Machine-learning estimates, not calculations

We ran estimated r2SCAN+rVV10 on LuMg(110) [Pm$\bar{3}$m] on top of CaNb$_{2}$O$_{6}$(010) [Pbcn] (remark: this method failed a lab check: work of separation) and found that its work of separation per unit area is 2.2 J m-2.
When P63/mmc CuS(0001) on R-3m Ca2Pt3O8(0001) is calculated with estimated r2SCAN+rVV10 (remark: this method failed a lab check: work of separation), the work of separation per unit area is 1.2 J m-2.
When Mo$_{2}$C(010) [Pbcn] on top of CoPt(101) [P4/mmm] is calculated with estimated r2SCAN+rVV10, the work of separation per unit area is 4.28 J m-2.
When Pb$_{2}$O$_{3}$(10$\bar{1}$) [P2$_{1}$/c] on top of KCuO$_{2}$(010) [Cmcm] is calculated with estimated r2SCAN+rVV10, the work of separation per unit area is 0.4 J m-2.
We ran estimated r2SCAN+rVV10 on R-3m PtCoO2(0001) on Pm-3m NiAl(111) and found that its work of separation per unit area is 5.38 J m-2.
We ran estimated r2SCAN+rVV10 on a NdPt2 (110) (Fd-3m)/LaCrO3 (100) (Pnma) stack (remark: this method failed a lab check: work of separation) and found that its work of separation per unit area is 2.34 J m-2.
When MoO$_{2}$(100) [P4$_{2}$/mnm] on top of PaIr$_{3}$(100) [Pm$\bar{3}$m] is calculated with estimated r2SCAN+rVV10, the work of separation per unit area is 2.37 J m-2.
We ran estimated r2SCAN+rVV10 on NbN(100) [Fm$\bar{3}$m] on top of TmIn$_{3}$(110) [Pm$\bar{3}$m] and found that its work of separation per unit area is 1.63 J m-2.
When P4/mmm TiAlN2(110) [rock salt (100)] on I-42d MgGeAs2(001) is calculated with estimated r2SCAN+rVV10 (remark: this method failed a lab check: work of separation), the work of separation per unit area is 1.18 J m-2.
We ran estimated r2SCAN+rVV10 on WC(10$\bar{1}$0) [P$\bar{6}$m2] on top of RuB$_{2}$(100) [Pmmn] and found that its work of separation per unit area is 4.33 J m-2.
We ran estimated r2SCAN+rVV10 on P-6m2 WC(10-10) on C2/m TaSb2(10-1) and found that its work of separation per unit area is 1.83 J m-2.
We ran estimated r2SCAN+rVV10 on TaAs(101) [I4$_{1}$md] on top of HfO$_{2}$(101) [P4$_{2}$/nmc] (remark: this method failed a lab check: work of separation) and found that its work of separation per unit area is 1.44 J m-2.